Surrogate-model predictions for possibly hypothetical materials:

Calculations on the BiPO4(10-10)/tetragonal HfO2(100) interface with ML-r²SCAN+rVV10 (remark: this method failed a lab check) yield an interface separation energy of 1.01 J m-2.

With ML-r2SCAN, we obtain for a neutral Rh vacancy defect in cubic AsCoMnRh in F-43m (μ_Rh at the Rh-rich limit) a formation enthalpy of 0.43 eV.

With ML-r2SCAN, we obtain for CaBe on amorphous ZrO2 (remark: a learned potential made the glass; this method failed a lab check) a WF_eff of 3.54 eV.

With ML-r²SCAN with hybrid band edges, we obtain for the Al0.8Er0.2O1.5/GaN interface (remark: a learned potential made the glass; this method failed a lab check; 4f levels left out) a conduction band offset ΔE_c (positive if lower in GaN) of 2.32 eV.